# Output of a DFT surrogate for real and hypothetical materials (not first-principles results)

PdCa₄Be₁₁O₁₆ [I4/mmm, No. 139]
functional: ML-GGA-PBEsol
formation energy per atom: -2.65 eV per atom

Au₂BC [R3m, No. 160]
functional: ML-GGA-PBEsol
intrinsic resistivity at 300 K: 10.0 micro-ohm cm

SiO₂–PbTi interface
functional: ML-r²SCAN
remark: a learned potential made the glass
unrelaxed work of adhesion: 0.14 J m-2

Li3Tl3Te2Se6Br2 [Pnma]
functional: ML-r2SCAN+rVV10
effective hole mass: 1.02 m_0

Sn₅NiIn₃Mg₈Ca₂ [C2/m, No. 12]
functional: ML-r²SCAN
ħω_p: 3.35 eV

RuTe₂ (ruthenium ditelluride) [Pnnm, No. 58], N_Te center
functional: ML-r2SCAN with HSE06 band edges
remark: further charges may be stable
charge-state transition level (-1/0) referenced to the VBM: 0.54 eV

K2AgAlAs2 [Ibam]
functional: ML-r2SCAN+rVV10
formation energy per atom: -0.58 eV per atom

Mn₃P₄O₁₄ [P1, No. 1]
functional: ML-HSE
estimated bandgap energy: 1.42 eV

InY₅K₂Si₄O₁₄F₈ [I4/m, No. 87]
functional: ML-r²SCAN
electronic contribution to the dielectric constant: 2.80

CuCeNaTe₃ [Cmcm, No. 63]
functional: ML-r2SCAN+rVV10
electron effective mass m*: 26.8 m_0

Ag₅CuTa₅O₁₆ [C2, No. 5]
functional: ML-HSE
electronic contribution to the dielectric constant: 4.99

VNaSe₂ [R3̄m, No. 166]
functional: ML-r2SCAN+U
remark: without LO-TO splitting
highest-frequency Γ mode without LO–TO splitting: 267 1/cm

Pt(001)–NaCl(001) interface
functional: ML-r2SCAN+rVV10 with HSE06 band edges
Schottky barrier height for electrons: 3.37 eV

SiO₂–NiZr interface
functional: ML-r²SCAN
remark: a learned potential made the glass; this method failed a lab check
gate electrode EWF: 3.67 eV

GeSi2Hg3 [P-3m1], (10-10) surface
functional: ML-DFT-LDA
surface energy σ: 0.51 J m-2

S₂ZnSbAs [P2₁/m, No. 11]
functional: ML-r2SCAN and r2SCAN+rVV10
total (electronic + ionic) dielectric constant: 18.1

Si₅Sn₃C₈ [Amm2, No. 38], (001) face
functional: ML-r²SCAN
E_vac − E_VBM: 4.36 eV

LaSiSbO₆ [P312, No. 149]
functional: ML-r²SCAN
remark: without LO-TO splitting
highest-frequency Γ mode without LO–TO splitting: 759 1/cm

Zn₂La₃ [P4/mmm, No. 123]
functional: ML-r²SCAN
estimated bandgap energy: 0.00 eV

Al(001) on Na2O(110) (antifluorite structure)
functional: ML-r2SCAN+rVV10 with HSE06 band edges
Schottky barrier height for electrons: 0.02 eV

(SiO₂)₀.₆₀₁(P₂O₅)₀.₂₃₈(B₂O₃)₀.₁₆₁ glass
functional: ML-r2SCAN with HSE06's shift
remark: a learned potential made the glass; this method failed a lab check
estimated optical gap E_opt from Tauc extrapolation: 7.73 eV

Zr(0001) (P6₃/mmc) contact on Ca₂Pt₃O₈(0001) (R3̄m)
functional: ML-r2SCAN+rVV10 with HSE06 band edges
remark: this method failed a lab check
Schottky barrier height for electrons: 1.20 eV

HfO₂–Sr₃Cu interface
functional: ML-r²SCAN
remark: a learned potential made the glass
unrelaxed work of adhesion: 2.44 J m-2

YB₂/SiGe(100) interface
functional: ML-r2SCAN with HSE06 band edges
remark: this method failed a lab check
Schottky barrier height for electrons: 0.52 eV